tetragonal magnesium manganese oxide MgMn2O4 (I41/a, no. 88), Mg/Mn site exchange, charge: 0 by ML-r2SCAN meta-GGA -> close anti-site pair energy 0.66 eV
monoclinic gallium titanium oxide Ga2Ti7O6 (C2/m, no. 12), Ga/Ti site exchange, charge: 0 by ML-r2SCAN meta-GGA -> close anti-site pair energy 3.65 eV
orthorhombic intermetallic MoPd (Pmma, no. 51), Mo/Pd site exchange, charge: 0 by ML-r2SCAN meta-GGA -> close anti-site pair energy 0.94 eV
tetragonal barium lithium sulfide BaLi2S2 (I41/amd, no. 141), Li/Ba site exchange, charge: 0 by ML-r2SCAN+rVV10 -> close anti-site pair energy 2.09 eV
rhombohedral Ni2CoB6O12 (R-3, no. 148), Ni/Co site exchange, charge: 0 by ML-r2SCAN+U -> close anti-site pair energy 0.56 eV
monoclinic nickel cobalt selenide Ni3Co2Se8 (C2/m, no. 12), Ni/Se site exchange, charge: 0 by ML-r2SCAN meta-GGA -> close anti-site pair energy 2.53 eV
orthorhombic cesium copper sulfide CsCuS4 (P212121, no. 19), Cu/Cs site exchange, charge: 0 by ML-r2SCAN meta-GGA -> close anti-site pair energy 2.39 eV
orthorhombic scandium hafnium sulfide Sc2HfS5 (Cmcm, no. 63), Sc/S site exchange, charge: 0 by ML-r2SCAN+rVV10 -> close anti-site pair energy 6.89 eV
monoclinic strontium tungsten oxide Sr3WO6 (P21/c, no. 14), Sr/W site exchange, charge: 0 by ML-r2SCAN meta-GGA -> close anti-site pair energy 4.89 eV
orthorhombic intermetallic Ba4PtCu3 (Pmm2, no. 25), Cu/Ba site exchange, charge: 0 by ML-r2SCAN meta-GGA -> close anti-site pair energy 2.87 eV
cubic lutetium gadolinium gallium oxide Lu3Gd2Ga3O12 (Ia-3d, no. 230), Ga/Gd site exchange, charge: 0 by ML-r2SCAN meta-GGA -> close anti-site pair energy 2.04 eV
tetragonal barium scandium indium telluride BaScInTe4 (I-4, no. 82), Ba/Sc site exchange, charge: 0 by ML-r2SCAN meta-GGA -> close anti-site pair energy 1.75 eV
cubic intermetallic Nb11Ru5 (Pm-3m, no. 221), Nb/Ru site exchange, charge: 0 by ML-r2SCAN meta-GGA -> close anti-site pair energy 0.29 eV
tetragonal Cu6SiO4(SO4) (I41/amd, no. 141), Cu/Si site exchange, charge: 0 by ML-r2SCAN meta-GGA -> close anti-site pair energy 3.59 eV
tetragonal magnesium manganese rhodium boride Mg2MnRh5B2 (P4/mbm, no. 127), Mn/Mg site exchange, charge: 0 by ML-r2SCAN meta-GGA -> close anti-site pair energy 0.49 eV
MnPdP (P-62m), Mn and Pd on each other's sites, charge: 0 by ML-r2SCAN meta-GGA -> close anti-site pair energy 0.50 eV